# Neural-network predictions for materials that may not exist

LaHfO2N in #24
functional: ML-HSE06 hybrid DFT
predicted band gap Eg: 3.58 eV

In4TeSeO8 in Pmma
functional: ML-r2SCAN meta-GGA
predicted band gap Eg: 0.77 eV

HfMo2(110) (Fd-3m)/NaMgAs(001) (P4/nmm) contact
functional: ML-r2SCAN+rVV10 with HSE06 band edges
remark: this method failed a lab check
Ec − EF at the interface: 0.11 eV

GdNb2InO8 in #2
functional: ML-r2SCAN+rVV10
predicted band gap Eg: 3.73 eV

YB2(11-20) (P6/mmm)/ZnO(11-20) (P63mc) contact
functional: ML-r2SCAN+rVV10 with HSE06 band edges
remark: this method failed a lab check
Ec − EF at the interface: -0.17 eV

SrGeMoS6 in #5
functional: ML-HSE06 hybrid DFT
predicted band gap Eg: 1.69 eV

Sr2MnN3 in #2
functional: ML-r2SCAN meta-GGA
remark: without LO-TO splitting
maximum zone-center phonon frequency (no LO-TO splitting): 835 cm⁻¹

BaGeS2 in #62
functional: ML-r2SCAN+rVV10
predicted band gap Eg: 1.68 eV

HgGa4P4Se in #160, substitutional Zn impurity at the Ga site, in the growth that favours it most
functional: ML-r2SCAN with HSE06 band edges
remark: further charges may be stable
formation energy (EF = Eg/2): 0.13 eV

glassy Si0.42B0.3W0.28O1.09N0.7
functional: ML-r2SCAN+rVV10
remark: a learned potential made the glass
E: 97 GPa

MgAu on Si(110)
functional: ML-r2SCAN with HSE06 band edges
remark: this method failed a lab check
Ec − EF at the interface: 0.65 eV

Sc2SnO5(110) slab in #58, from the bulk band edges
functional: ML-r2SCAN meta-GGA
ionization potential (IP): 7.78 eV